Surrogate-model predictions

{"formula": "Na(111) on top of NbSe₂(0001)", "xc": "surrogate r²SCAN+rVV10", "W_sep [J/m²]": 1.55}
{"formula": "Pt₂Si₃(0001) on top of TaAs(001)", "xc": "surrogate r²SCAN+rVV10", "W_sep [J/m²]": 4.05}